Q: What does ML-r2SCAN with HSE06's shift give for germanium-tellurium-selenium glass (10 at.% Ge, 12 at.% Te and 78 at.% Se) (remark: a learned potential made the glass; this method failed a lab check)?
A: The estimated optical band gap (Tauc) is 1.32 eV.

Task: estimate the ML-r2SCAN with HSE06's shift result for Hf₁₈.₉Sc₁₂.₆La₁₀.₅O₂₉.₆N₂₈.₅ glass (remark: a learned potential made the glass; this method failed a lab check).
Answer: estimated optical band gap (Tauc) 3.19 eV

Q: What does ML-r2SCAN with HSE06's shift give for amorphous Si57Mg27Ni16 oxide (remark: a learned potential made the glass; this method failed a lab check)?
A: The estimated optical band gap (Tauc) is 5.24 eV.

Q: What does ML-r2SCAN with HSE06's shift give for amorphous Al62Si38 oxynitride with 26% N (remark: a learned potential made the glass; this method failed a lab check)?
A: The estimated optical band gap (Tauc) is 5.31 eV.

Task: estimate the ML-r2SCAN with HSE06's shift result for Ta-W-O glass (cation ratio Ta:W = 58:42) (remark: a learned potential made the glass; this method failed a lab check).
Answer: estimated optical band gap (Tauc) 4.13 eV

Q: What does ML-r2SCAN with HSE06's shift give for amorphous Ge17Sb73S10 (remark: a learned potential made the glass; this method failed a lab check)?
A: The estimated optical band gap (Tauc) is 0.27 eV.

Task: estimate the ML-r2SCAN with HSE06's shift result for (Te₀.₉Ti₀.₁)O₂ glass (remark: a learned potential made the glass; this method failed a lab check).
Answer: estimated optical band gap (Tauc) 3.53 eV

Q: What does ML-r2SCAN with HSE06's shift give for germanium-tellurium-sulfur glass (26 at.% Ge, 26 at.% Te and 48 at.% S) (remark: a learned potential made the glass; this method failed a lab check)?
A: The estimated optical band gap (Tauc) is 1.25 eV.

Task: estimate the ML-r2SCAN with HSE06's shift result for bismuth-indium-selenium glass (31 at.% Bi, 12 at.% In and 57 at.% Se) (remark: a learned potential made the glass; this method failed a lab check).
Answer: estimated optical band gap (Tauc) 1.28 eV

Q: What does ML-r2SCAN with HSE06's shift give for amorphous Y69La25Ta6 oxide (remark: a learned potential made the glass; this method failed a lab check)?
A: The estimated optical band gap (Tauc) is 5.11 eV.

Q: What does ML-r2SCAN with HSE06's shift give for amorphous Nb41W36Ti23 oxide (remark: a learned potential made the glass; this method failed a lab check)?
A: The estimated optical band gap (Tauc) is 4.03 eV.

Task: estimate the ML-r2SCAN with HSE06's shift result for germanium-antimony-sulfur glass (52 at.% Ge, 18 at.% Sb and 30 at.% S) (remark: a learned potential made the glass; this method failed a lab check).
Answer: estimated optical band gap (Tauc) 0.43 eV